Machine-learned estimates follow: all values approximate what the named method would give, and none is a calculation or measurement. Some random noise has been added.

Within the ML-estimated HSE06 approximation, the defect-pair binding energy (all species neutral, positive for attraction) for Ta occupying one Ge site and an interstitial Co atom on neighbouring sites in Ge takes the value 1.7 eV.
Result for the complex formed when an interstitial Al atom joins the dopant-decorated vacancy NV in silicon (remark: all defects neutral), ML-estimated HSE06 level, incremental interstitial binding energy: about 5.14 eV.
With exchange and correlation described by ML-estimated HSE06, the defect binding energy (pair and separate parts all uncharged, positive means bound) for one S atom in place of a host Ge atom directly beside an extra Li atom between lattice sites in SiGe (F-43m) is 0.56 eV.
This section concerns one Bi atom in place of a host Si atom in the first coordination shell of a single C interstitial in SiGe (F-43m), whose neutral-pair binding energy (positive when the pair is more stable than its separate neutral parts) in ML-estimated HSE06 is 0.6 eV.
For reference, the ML-estimated HSE06 binding energy (energy released when two neutral defects form a neutral pair) for the 1NN complex of a single Br atom replacing Ge with the vanadium-on-Si substitution in SiGe, ordered as zinc blende (the real alloy is random) is 1.67 eV.
With ML-estimated HSE06, the interstitial trapping energy for one Fe atom in an interstitial position bound to the Ga4V cluster in germanium (remark: all defects neutral) is 1.8 eV.
For the nearest-neighbour pair of Cd on a host lattice site and Br substituting for Ge in germanium, we find the ML-estimated HSE06 pairing energy (isolated neutral defects minus neutral pair, positive if bound) to be about 2.1 eV.
Question: For the 1NN complex of the Pt-on-Ge substitution with the Zr-on-Si substitution in SiGe, ordered as zinc blende (the real alloy is random), what is the complex binding energy (sum of the two neutral formation energies minus that of the neutral pair) in ML-estimated HSE06? Answer: 1.4 eV.
For the vacancy-centred SSn3V cluster in silicon, ML-estimated HSE06 gives the cluster binding energy (isolated neutral vacancy and dopants minus the neutral cluster) as 5.14 eV.
With exchange and correlation described by ML-estimated HSE06, the defect binding energy (pair and separate parts all uncharged, positive means bound) for the 1NN complex of the Cu_i defect with the S_i defect in Si is 0.6 eV.
